rhombohedral Mg4 Se3 Te1 (R3m, No. 160), (10-11) slab, from the bulk band edges by ML-r2SCAN+rVV10 → electron affinity (EA) 3.62 eV
cubic Al8 Ge1 S8 Sn1 (Pa-3, No. 205) by ML-r2SCAN and r2SCAN+rVV10 → refractive index anisotropy (Δn) 0.000
trigonal In1 Ru2 Te3 (P-3m1, No. 164) by ML-r2SCAN+rVV10 → reflectivity at 633 nm 49.5 %
tetragonal C5 Hf4 Nb1 (I4/m, No. 87) by ML-r2SCAN → Debye temperature TD 602 K
rhombohedral Pd3 Sn8 (R-3, No. 148) by ML-r2SCAN+rVV10 → interband contribution to ε2 at 5 eV 5.35
hexagonal Cu1 Mg1 Pd5 Ti5 (P-62m, No. 189) by ML-r2SCAN → minimum plasma energy ħω_p 2.18 eV
tetragonal Ca1 K4 O14 Si4 U1 (P-4n2, No. 118) by ML-r2SCAN shifted to the HSE06 gap → α at 589 nm (direct transitions only) 0.0 per μm
trigonal Ca1 Mo2 O8 Sn1 (P-3, No. 147) by ML-r2SCAN+U shifted to the HSE06 gap → ordinary refractive index at 589 nm 2.07